Estimates, from a fitted model

# ML-estimated band gap [eV]; ML-estimated atomic volume [Å³]; ML-estimated heat of formation [eV/atom]; ML-estimated Debye temperature [K]
Hg3S1.8Se0.2I2 | 2.1 30.7 -0.33 107
TbAgSe4 | 1.3 24.2 -0.9 212
LaBiAl2O6 | 3.8 11.19 -3.0 491
As3.72FeP0.28 | 0.17 16.96 -0.21 444
Na2VI3O11 | 2.6 14.73 -1.0 269
Dy3In2Se7I | 1.7 26.9 -1.5 193
Zn0.993Hg0.007Te | 2.2 28.1 -0.59 223
TeH3Br3O | 2.6 20.1 -0.56 152
EuAl2As2 | 0.76 24.0 -0.9 305
TmTiNbO6 | 3.6 11.76 -3.4 481
Sr2TeP2O9 (P-1) | 4.5 13.91 -2.7 364
Rb2CdGe3Se8 | 2.2 29.8 -0.70 165
Sc0.2Ti3.8O7 | 0.68 10.70 -3.3 656
SrMgSn0.95Ge0.05Se4 | 2.0 28.3 -1.2 211
Nb2Ag3CuSe12 (P2_1/c) | 1.1 23.7 -0.43 196
Rb2SnBr4.71I1.29 | 2.2 36.4 -1.3 119